{"formula": "Ca2MgMoO6", "sg": "#14", "xc": "ML-r2SCAN+U", "hole effective mass m_p* [m0]": 5.8}